Estimates for ideal, clean interfaces

Compound  Functional  Remark  Work of separation [J/m²]
P-Ti3AlC(100) on orthorhombic Ru2Si(001)  estimated r²SCAN+rVV10  -  3.9
monoclinic HfSe3(001) on orthorhombic perovskite NdRhO3(100)  estimated r²SCAN+rVV10  -  0.64
P63/mcm Zr5Al3C(10-10) on P63/mmc ScAl3C3(0001)  estimated r²SCAN+rVV10  this method failed a lab check: work of separation  2.08
Fm-3m VN(100) on Pnma Sb2Se3(101)  estimated r²SCAN+rVV10  this method failed a lab check: work of separation  0.68
cubic Ar(100) on cubic PtP2(100)  estimated r²SCAN+rVV10  -  0.14
tetragonal KAlF4(001) on trigonal MgI2(0001)  estimated r²SCAN+rVV10  -  0.1
cubic NbO(100) on cubic KZnF3(110)  estimated r²SCAN+rVV10  this method failed a lab check: work of separation  1.38
NaCl-type TmN(100) on orthorhombic SrCaSi(100)  estimated r²SCAN+rVV10  -  0.87